Surrogate-model predictions

| crystal | functional | remark | work of separation [J/m²] |
|---|---|---|---|
| Fm-3m TaC(100) on Im-3m Nb(110) | estimated r2SCAN+rVV10 | - | 3.82 |
| C2/m CuAl(001) on R-3m Pt2Te3(0001) | estimated r2SCAN+rVV10 | - | 1.13 |
| Pm-3m LaZn(110) on C2/c Cu6Sn5(001) | estimated r2SCAN+rVV10 | - | 2.35 |
| P42/mnm CrO2(100) on Pm-3m NdZn(110) | estimated r2SCAN+rVV10 | - | 3.21 |
| TaNi2(110) on top of Sb2Te3(0001) | estimated r2SCAN+rVV10 | this method failed a lab check: work of separation | 1.65 |
| Cd(0001) on top of Nb4O5(100) | estimated r2SCAN+rVV10 | - | 1.98 |
| Ti2Se(010) on top of rhombohedral GeTe(11-20) | estimated r2SCAN+rVV10 | this method failed a lab check: work of separation | 2.09 |
| Ge(111) on top of Al5C3N(0001) | estimated r2SCAN+rVV10 | - | 0.89 |